1. Ag4Mg5La (P4/mmm): ML-DFT (r2SCAN) unscreened plasma frequency 5.55 eV